# Learned estimates of DFT results (not calculations)

* Ca2Zr2Al3BiO12 in No. 40: ML-r2SCAN estimated bandgap 4.24 eV
* Y3Ti4AuN3 in Cmcm, (023) surface: ML-r2SCAN+rVV10 workfunction 3.42 eV
* PbLaCuS3 in No. 62: ML-r2SCAN+rVV10 directionally averaged lattice thermal conductivity κl at 300 K for a monoisotopic composition (Peierls–Boltzmann equation, r2SCAN) 0.87 W m-1 K-1
* Bi3Rh2IrCa3 in No. 189: ML-r2SCAN estimated bandgap 0.00 eV
* BP in No. 216, C dopant on a P site, in the growth that favours it most: ML-r2SCAN with HSE06 band edges (remark: further charges may be stable) formation energy (EF = Eg/2) 1.45 eV
* In4CoCuSn6Ru2 in No. 1: ML-r2SCAN B0 85 GPa
* ScTaGe5S11 in No. 15: ML-r2SCAN me* 1.28 m₀
* HfO2 with a BaHf metal gate: ML-r2SCAN (remark: a learned potential made the glass) unrelaxed W_sep 2.43 J/m^2
* Mg2Al4Si5O18 in No. 66, Co dopant on a Mg site: ML-HSE06 (remark: further charges may be stable) (0/+1) level relative to the valence band maximum 1.29 eV
* La6TeS12 in No. 148: ML-HSE06 estimated bandgap 1.34 eV
* Y2C/GaN (10-10) contact: ML-r2SCAN with HSE06 band edges (remark: this method failed a lab check) Schottky barrier Φn 0.84 eV
* amorphous Sn48Au26Zn26 oxide: ML-r2SCAN with HSE06's shift (remark: a learned potential made the glass; this method failed a lab check) estimated Tauc gap 2.37 eV
* SiO2/HfO2 (amorphous, oxide dipole layer with Pm/Tc = 75/25): ML-r2SCAN (remark: a learned potential made the glass; this method failed a lab check; the HfO2 is largely crystalline) Vth shift -0.453 V
* In0.9375Al0.0625As0.5P0.5–InxAl1−xAs (x = 0.4375) heterointerface on a (001) GaAs substrate: ML-HSE06+SOC (remark: this method failed a lab check) valence band offset of the first layer with respect to the second layer 0.15 eV
* Al3W13 in Amm2: ML-r2SCAN G 139 GPa
* Sr8Sn2Sb in C2/m: ML-r2SCAN formation energy per atom -0.60 eV per atom
* C4H4CuN3O3 in Pnma, Cu on C's site: ML-r2SCAN with HSE06 band edges (remark: further charges may be stable) (−1/0) level relative to the valence band maximum 1.36 eV
* TiRu in No. 51, Ti vacancy diffusion, path: the easiest: ML-r2SCAN on a learned potential's paths migration energy barrier 1.53 eV
* SrNb2O4 in No. 57, at 300 K: ML-r2SCAN lattice thermal conductivity without isotope scattering 20.7 W m-1 K-1
* amorphous Sb40Mg21Se39: ML-r2SCAN with HSE06's shift (remark: a learned potential made the glass; this method failed a lab check) estimated Tauc gap 1.07 eV
* TiP4 in P4/mcc: ML-r2SCAN+rVV10 formation energy per atom -0.46 eV per atom
* P63/mcm Ti5Si3(0001) on Cm AlGa3N4(010) [wurtzite (11-20)]: ML-r2SCAN+rVV10 with HSE06 band edges (remark: this method failed a lab check) Schottky barrier Φn 1.11 eV
* MgCu2Ag in No. 59: ML-r2SCAN bare plasma frequency ωpl 7.87 eV
* Hg8Cd7SnO16(010) in No. 12: ML-r2SCAN workfunction 3.75 eV